Rough figures, taken from calculations and perturbed at random

crystal  symmetry  system  functional  binding energy in the neutral charge state [eV]
polar orthorhombic HfO2  Pca21  interstitial H with F at a site normally held by O as its nearest neighbour  approximate HSE06  3.94